Rough figures, taken from calculations and perturbed at random

We ran approximate HSE06 on a nearest-neighbor pair of substitutional Si on the C sublattice and a Sc_Si substitution in 4H-SiC in P63mc and found that its E_B (neutral) is 0.87 eV.
We ran approximate HSE06 on the Lu_Hf-S_O complex in monoclinic HfO2 in P21/c (remark: Lu_Hf–S_O(+7) may not be converged; S_O(+8) may not be converged; a level of Lu_Hf–S_O may be missing) and found that its association energy for Lu_Hf(-1) + S_O(+8) → Lu_Hf–S_O(+7) is 2.07 eV.
We ran approximate HSE06 on a N atom at an interstitial site beside Sn on the Si site in diamond cubic Si and found that its stabilization energy of the pair in Sn_Si(0) + N_i(+1) → Sn_Si–N_i(+1) is 0.89 eV.
We ran approximate HSE06 on the 1NN complex of C substituting for Ga with an empty N lattice site in wurtzite GaN (remark: C_Ga–v_N can rearrange into a lower defect) and found that its complex binding energy with E_F at the valence band's top is 0.88 eV.
We ran approximate HSE06 on the 1NN complex of the N-on-O substitution with Ga on the Al sublattice in θ-Al2O3 and found that its binding energy of the -1 complex is -0.35 eV.
We ran approximate HSE06 on the nearest-neighbour configuration of Si at a site normally held by Ga and N occupying one O site in monoclinic Ga2O3 (remark: the host may rearrange around N_O–Si_Ga(+6); N_O–Si_Ga(+6) may not be converged; N_O–Si_Ga(+5) is lower with its parts further apart; N_O–Si_Ga(+5) has rearranged away from the named sites; the host may rearrange around N_O–Si_Ga(+5); N_O–Si_Ga(+5) may not be converged) and found that its thermodynamic +6/+5 level above the valence band is 0.7 eV.
We ran approximate r2SCAN on C_N + V_N complex carrying total charge 0 in BN in F-43m (zinc-blende) and found that its rate-limiting migration barrier (in all three dimensions) is 7.18 eV.
When F substituting for O in the first coordination shell of a single H interstitial in monoclinic ZrO2 is calculated with approximate HSE06, the +2/0 level relative to the VBM is 4.05 eV.